Machine-learned estimates follow: all values approximate what the named method would give, and none is a calculation or measurement. Some random noise has been added.

Based on ML-HSE06, the pair binding energy (energy of the isolated neutral defects minus that of the neutral pair) for a single Te atom replacing As and P at a site normally held by As on neighbouring sites in zinc-blende BAs is estimated at 0.8 eV.
Entry for the Sn(100)/TaN(10-10) (tungsten carbide structure) junction incorporating C at 13.2 atoms per nm² (remark: this method has passed no lab check, and failed one on pairs that react): ML-r2SCAN+rVV10 relaxed film-substrate work of separation = about 0.76 J/m2.
The entry for Ge (Fd-3m) with the F interstitial sitting right next to an extra F atom between lattice sites records the ML-HSE06 defect binding energy (pair and separate parts all uncharged, positive means bound) as 0.9 eV.
If ML-r2SCAN is used for the Pd_i defect at the boundary between Si(001) and a film of NiAs2 (relaxed from COD 9012572) (remark: an idealized interface), the resulting minimum segregation energy (interface minus semiconductor interior, at the most favourable site) is -1.4 eV.
Note that the ML-r2SCAN work of separation after relaxation for Pt(111)/TiSi-ended Mn5Si3-type Ti5Si3(0001) with 10.5 atoms of Ti per square nanometre between film and substrate (remark: not checked against measurements) is 3.6 J/m².
The neutral binding energy (referenced to the two isolated neutral defects, positive if pairing is favoured) that ML-HSE06 assigns to SiGe, ordered as zinc blende (the real alloy is random) with Ta at a site normally held by Ge sitting right next to one Li atom in an interstitial position is 0.9 eV.
Estimated relaxed work of separation (cost per unit area of detaching the film, with the impurity on the more favourable face) for CuZn(110)/GaN(10-10) (wurtzite structure) with 3/4 ML of Si between film and substrate (remark: this method failed its lab check) (ML-r2SCAN+rVV10): 1.87 J/m2.
In ML-r2SCAN+rVV10, the work of separation (relaxed, with the impurity staying on whichever surface gives the lower energy) associated with Ni(111) in contact with rock salt-type ZrN(110) across an interface containing 5.6 atoms/nm² of Mg (remark: this method has passed no lab check, and failed one on pairs that react) is about 3.27 J/m².
For the Cu(001)/RuB2(110) (ruthenium diboride structure) stack with Cl at a dose of 1.4e15 cm^-2 between the layers (remark: this method has passed no lab check, and failed one on pairs that react), the relaxed work of separation (cost per unit area of detaching the film, with the impurity on the more favourable face) at the ML-r2SCAN+rVV10 level of theory is about 2.3 J/m².
